# Learned estimates of DFT results for known or invented materials (not first-principles results)

| Compound | Space group | Method | Intraband plasma frequency [eV] |
|---|---|---|---|
| orthorhombic Sr<sub>3</sub>Mn<sub>3</sub>Zn<sub>2</sub> | Cmcm, No. 63 | ML-r2SCAN | 1.89 |
| Ca6Ag6HgGe9Au12 | Pmm2 | ML-r2SCAN | 3.96 |